Machine-learning estimates, not calculations

Calculations on interstitial K next to interstitial O in alpha-quartz SiO2 in P3221 with ML-estimated DFT-HSE06 yield a binding energy (positive if they attract) (K_i(+1) + O_i(-2) → K_i–O_i(-1)) of 3.01 eV. With surrogate DFT-HSE06, we obtain for the Mn-N pair (Mn_i–N_Ge) in Ge a binding energy (positive if they attract) (N_Ge(-1) + Mn_i(+1) → N_Ge–Mn_i(0)) of 1.84 eV. With ML-DFT-r2SCAN, we obtain for interstitial vanadium diffusion in fluorite-type CaF2 in Fm-3m (charge state 0) a migration barrier of 1.22 eV. Calculations on the Cu-Ti pair (Cu_i–Ti_Al) in α-Al2O3 with ML-DFT-HSE06 yield a binding energy (positive if they attract) (Ti_Al(-1) + Cu_i(-1) → Ti_Al–Cu_i(-2)) of 0.59 eV.